ML estimates for materials that may not exist.

Q: What does ML-DFT (r2SCAN) give for the (100) surface of BiRhRuO6 (P42nm)?
A: The adsorption energy of CO by r2SCAN is -1.63 eV.

Task: estimate the ML-r²SCAN+rVV10 result for YH2(BH4) (I4/mmm).
Answer: energy of formation -0.32 eV/atom